| Compound | Space group | Functional | Energy distance from the lowest conduction band to the next [eV] |
|---|---|---|---|
| Na6P4O10·4H2O | P-1 | ML-DFT-r2SCAN | 0.53 |
| AgGaTeS | I212121 | ML-r2SCAN+rVV10 | 1.46 |
| BaAl4Se7 | C2/c | ML-DFT-r2SCAN | 0.25 |
| C2H2GeClN3 | C2/c | ML-r2SCAN+rVV10 | 0.01 |
| TlBTeO6 | P-31c | ML-DFT-r2SCAN | 1.37 |
| Cs3La2Br9 | P21/c | ML-r2SCAN+rVV10 | 0.00 |
| N20H10F8O4 | P-1 | ML-r2SCAN+rVV10 | 0.82 |
| InSnS2Cl | P21/m | ML-r2SCAN+rVV10 | 0.33 |
| Cs2Ho2ZnS5 | Pnma | ML-r2SCAN+rVV10 | 0.06 |
| U3Pt3Sb4 | I-43d | ML-DFT-r2SCAN | 0.00 |
| Bi2Sn2Te5 | P-3m1 | ML-r2SCAN+rVV10 | 0.08 |
| CsAgZrF6 | P-31c | ML-r2SCAN+rVV10 | 0.55 |
| SrAs2O6 | P63/mcm | ML-DFT-r2SCAN | 0.78 |
| Mg2In2O5 | Pnma | ML-DFT-r2SCAN | 0.98 |
| SrY2Se4 | Pnma | ML-r2SCAN+rVV10 | 0.23 |
| K3SbSe3 | P213 | ML-r2SCAN+rVV10 | 0.00 |